Source of all values: a machine-learned model estimating the named method's output, not calculations or measurements. Some random noise has been added.

ML-HSE06 predicts the interstitial detachment energy (cost of moving the added interstitial far from the cluster, all species neutral) for a vacant site bordered by two In in substitutional positions in diamond cubic silicon (Fd-3m) with interstitial F attached to be 2.57 eV.
Q: What is the ML-HSE06 total complex binding energy (summed formation energies of the neutral constituents minus that of the neutral cluster) for the AlPV cluster in diamond cubic Si (Fd-3m)? A: 3.7 eV.
The ML-HSE06 total binding energy for a vacancy with three Al and one N on neighbouring lattice sites in α-germanium (remark: all defects neutral) is 3.1 eV.
The entry for Ta on Ge's site next to interstitial Hf in diamond-cubic Ge (Fd-3m) records the ML-HSE06 E_bind (neutral pair from neutral constituents, positive means attraction) as 1.66 eV.
In ML-HSE06, the interstitial trapping energy (energy before capture minus energy after, neutral charge states throughout) associated with the vacancy-dopant cluster N2V in diamond-cubic Ge (Fd$\bar{3}$m) with the Pd interstitial attached is 2.6 eV.
The ML-HSE06 data give the association energy (positive means attraction) for neutral defects for Re on Si's site next to interstitial Ti in diamond cubic Si (Fd-3m) as about 2.3 eV.
When a vacancy whose nearest neighbours include two As and one Sb in diamond cubic Si (Fd-3m) is treated with ML-HSE06, the total binding energy (neutral cluster relative to all its separate neutral parts, positive if bound) is 5.2 eV.
Density functional theory with ML-HSE06 puts the binding energy for neutral pair from neutral constituents (positive = bound) for Mo on Si's site next to interstitial Ti in diamond cubic Si (Fd-3m) at 2.4 eV.
ML-HSE06 predicts the incremental interstitial binding energy for a complex of one vacancy and three Sn on adjoining lattice sites in diamond cubic Si with Sc at an interstitial site attached (remark: all defects neutral) to be 2.0 eV.
In this work, the complex binding energy (positive if bound) for neutral pair from neutral constituents for the As-Mg pair (As_Ge–Mg_Ge) in α-Ge at the ML-HSE06 level is 1.7 eV.
Evaluating the pair binding energy (energy released on pairing) for neutral pair from neutral constituents for Mo on Si's site next to interstitial Ag in diamond cubic Si (Fd-3m) with ML-HSE06 gives 3.2 eV.
The binding energy (positive if they attract) (between neutral defects) that ML-HSE06 assigns to a F_Si-Ni_i pair in diamond cubic Si (#227) is 2.2 eV.
Using ML-HSE06, we find that the association energy (neutral defects, positive if bound) for the W_Si-Ta_i complex in diamond cubic Si is 2.4 eV.
In this work, the Eb (neutral pair from neutral constituents, positive = bound) for Te on Ge's site next to interstitial Au in diamond-cubic Ge (Fd-3m) at the ML-HSE06 level is 0.7 eV.
As for the Au_i defect attached to a monovacancy with three Si substituted in its first shell in Ge, the capture energy (drop in energy on adding one neutral interstitial to the neutral cluster) with ML-HSE06 comes out at 5.26 eV.
The predicted E_bind (isolated defects minus complex) for neutral defects for interstitial Mo next to interstitial W in diamond cubic Si (Fd-3m), using ML-HSE06, is 0.88 eV.
